Predictions of a model fitted to DFT for real and hypothetical materials.

RaGe7P12 (R-3) by ML-r2SCAN → electron density-of-states effective mass 2.15 mₑ
Sn9Ag12Ti6Na8O40 (Pmm2) by ML-r2SCAN → electron density-of-states effective mass 0.60 mₑ
Ga6ZnPb5S15 (Ama2) by ML-r2SCAN → electron density-of-states effective mass 2.04 mₑ
AuCs6H2Br3 (C2/m) by ML-r2SCAN+rVV10 → electron density-of-states effective mass 1.29 mₑ
Ag2MnGeS4 (Pmn21) by ML-r2SCAN → electron density-of-states effective mass 0.254 mₑ
HgNa2SiO4 (Pc) by ML-r2SCAN → electron density-of-states effective mass 0.47 mₑ
TlNb3P6O24 (R3) by ML-r2SCAN → electron density-of-states effective mass 6.4 mₑ
Bi8MnCd3O16 (P-4m2) by ML-r2SCAN+U → electron density-of-states effective mass 0.38 mₑ
Cs3O2Br7 (I4/mmm) by ML-r2SCAN+U+rVV10 → electron density-of-states effective mass 2.64 mₑ
ZnCu2GeTeS3 (P1) by ML-r2SCAN+rVV10 → electron density-of-states effective mass 0.164 mₑ
NaAg2InBr6 (R3) by ML-r2SCAN+rVV10 → electron density-of-states effective mass 0.31 mₑ
LaIr3O6 (C2/m) by ML-r2SCAN → electron density-of-states effective mass 4.1 mₑ
SrYb(NH)2I2 (P3m1) by ML-r2SCAN → electron density-of-states effective mass 0.48 mₑ
Ni3Mn2Ta4Ba6O22 (Ima2) by ML-r2SCAN+U → electron density-of-states effective mass 2.8 mₑ
C14H32Au4P2Cd2 (P-1) by ML-r2SCAN+rVV10 → electron density-of-states effective mass 1.95 mₑ
ZrAg2BaS4 (I-42m) by ML-r2SCAN+rVV10 → electron density-of-states effective mass 0.80 mₑ
Tl2ZnF8 (C2/m) by ML-r2SCAN → electron density-of-states effective mass 0.43 mₑ
Na2Dy2US6 (C2/m) by ML-r2SCAN+rVV10 → electron density-of-states effective mass 8.2 mₑ
Al2BaF8 (C2/m) by ML-r2SCAN → electron density-of-states effective mass 0.56 mₑ
Al10Ca9As6S12O3 (P21/c) by ML-r2SCAN+rVV10 → electron density-of-states effective mass 0.88 mₑ
Na6CdTe4 (P63mc) by ML-r2SCAN+rVV10 → electron density-of-states effective mass 0.240 mₑ
CuVMgPO7 (P-1) by ML-r2SCAN → electron density-of-states effective mass 14.1 mₑ
AgNaS (Ccce) by ML-r2SCAN → electron density-of-states effective mass 0.48 mₑ
C4H5ON2I (P-1) by ML-r2SCAN+rVV10 → electron density-of-states effective mass 5.3 mₑ
Ba4P2Te (I-42d) by ML-r2SCAN+rVV10 → electron density-of-states effective mass 0.93 mₑ
Dy(H2PO2)3 (C2/m) by ML-r2SCAN+rVV10 → electron density-of-states effective mass 2.13 mₑ
AgBaRbGeSe4 (I-4) by ML-r2SCAN → electron density-of-states effective mass 0.37 mₑ
NaICl4 (C2/c) by ML-r2SCAN+rVV10 → electron density-of-states effective mass 5.4 mₑ
Pa3AcO9 (Pmm2) by ML-r2SCAN → electron density-of-states effective mass 13.4 mₑ
CoNiCaF6 (P-31c) by ML-r2SCAN+U → electron density-of-states effective mass 29 mₑ
ZnZrS3O12 (R3c) by ML-r2SCAN → electron density-of-states effective mass 8.2 mₑ
MgSc2HfSe6 (R3) by ML-r2SCAN → electron density-of-states effective mass 3.5 mₑ